ML estimates for possibly hypothetical materials (not first-principles results).

an ML model of a dielectric-dependent hybrid with spin–orbit coupling predicts that the β-(AlxGa1−x)2O3 (x = 0.375)–β-AlInxGa1−xO3 (x = 0.5) heterointerface, strained to β-Al1.5In0.5O3 (−201) (remark: this method failed a lab check) has a VBO (β-Al0.75Ga1.25O3 − β-AlIn0.5Ga0.5O3) of -0.3 eV.